A fitted model's guesses for materials that may not exist

ML-HSE06 with spin–orbit coupling run on In₀.₁₈₇₅Ga₀.₈₁₂₅As₀.₂₅Sb₀.₇₅/AlGaSb (Al fraction 0.125) heterojunction on a (001) GaSb substrate (remark: this method failed a lab check) finished: conduction band lineup (Al₀.₁₂₅Ga₀.₈₇₅Sb measured from In₀.₁₈₇₅Ga₀.₈₁₂₅As₀.₂₅Sb₀.₇₅) = 0.41 eV
ML-HSE06 with spin–orbit coupling run on ZnCdSe (Zn fraction 0.4375)/Hg₀.₁₈₇₅Cd₀.₀₆₂₅Mg₀.₇₅Se heterojunction on a (001) InP substrate (remark: this method failed a lab check) finished: conduction band lineup (Hg₀.₁₈₇₅Cd₀.₀₆₂₅Mg₀.₇₅Se measured from Zn₀.₄₃₇₅Cd₀.₅₆₂₅Se) = 0.24 eV
ML-HSE06 with spin–orbit coupling run on CdSSe (Se fraction 0.375)/CdSTe (Te fraction 0.375) heterojunction on a (110) Ge₀.₉₀₆₂₅Sn₀.₀₉₃₇₅ substrate (remark: this method failed a lab check) finished: conduction band lineup (CdS₀.₆₂₅Te₀.₃₇₅ measured from CdS₀.₆₂₅Se₀.₃₇₅) = 0.16 eV
ML-HSE06 with spin–orbit coupling run on In₀.₁₈₇₅Al₀.₂₅Ga₀.₅₆₂₅As/InGaAs (In fraction 0.125) heterojunction on a (001) InP substrate (remark: this method failed a lab check) finished: conduction band lineup (In₀.₁₂₅Ga₀.₈₇₅As measured from In₀.₁₈₇₅Al₀.₂₅Ga₀.₅₆₂₅As) = -0.24 eV
ML-HSE06 with spin–orbit coupling run on AlSb/CdSTe (Te fraction 0.375) heterojunction on a (001) In₀.₅Ga₀.₅P₀.₅Sb₀.₅ substrate (remark: this method failed a lab check) finished: conduction band lineup (CdS₀.₆₂₅Te₀.₃₇₅ measured from AlSb) = -0.99 eV
ML-HSE06 with spin–orbit coupling run on In0.4375Ga0.5625As0.25P0.75/GaAs0.125P0.875 on GaAs(001) (remark: this method failed a lab check) finished: conduction band lineup (GaAs₀.₁₂₅P₀.₈₇₅ measured from In₀.₄₃₇₅Ga₀.₅₆₂₅As₀.₂₅P₀.₇₅) = 0.01 eV
ML-HSE06 with spin–orbit coupling run on Si/MgS on Ge(001) (remark: this method failed a lab check) finished: conduction band lineup (MgS measured from Si) = 0.90 eV
ML-HSE06 with spin–orbit coupling run on GaSb/In0.4375Al0.4375Ga0.125Sb on InP(001) (remark: this method failed a lab check) finished: conduction band lineup (In₀.₄₃₇₅Al₀.₄₃₇₅Ga₀.₁₂₅Sb measured from GaSb) = -0.08 eV
ML-HSE06 with spin–orbit coupling run on InGaAs (In fraction 0.3125)/AlGaAs (Al fraction 0.3125) heterojunction on a (001) GaAs substrate (remark: this method failed a lab check) finished: conduction band lineup (Al₀.₃₁₂₅Ga₀.₆₈₇₅As measured from In₀.₃₁₂₅Ga₀.₆₈₇₅As) = 0.54 eV
ML-HSE06 with spin–orbit coupling run on Al₀.₃₁₂₅Ga₀.₆₈₇₅P₀.₈₁₂₅Sb₀.₁₈₇₅/GaAsP (P fraction 0.625) heterojunction on a (001) AlAs₀.₈₁₂₅P₀.₁₈₇₅ substrate (remark: this method failed a lab check) finished: conduction band lineup (GaAs₀.₃₇₅P₀.₆₂₅ measured from Al₀.₃₁₂₅Ga₀.₆₈₇₅P₀.₈₁₂₅Sb₀.₁₈₇₅) = 0.13 eV
ML-HSE06 with spin–orbit coupling run on AlGaSb (Al fraction 0.375)/In₀.₆₈₇₅Al₀.₃₁₂₅As₀.₈₇₅Sb₀.₁₂₅ heterojunction on a (001) InAs substrate (remark: this method failed a lab check) finished: conduction band lineup (In₀.₆₈₇₅Al₀.₃₁₂₅As₀.₈₇₅Sb₀.₁₂₅ measured from Al₀.₃₇₅Ga₀.₆₂₅Sb) = -0.87 eV
ML-HSE06 with spin–orbit coupling run on Al0.625Ga0.375As0.875Sb0.125/Al0.25Ga0.75As0.8125P0.1875 on GaAs(001) (remark: this method failed a lab check) finished: conduction band lineup (Al₀.₂₅Ga₀.₇₅As₀.₈₁₂₅P₀.₁₈₇₅ measured from Al₀.₆₂₅Ga₀.₃₇₅As₀.₈₇₅Sb₀.₁₂₅) = 0.02 eV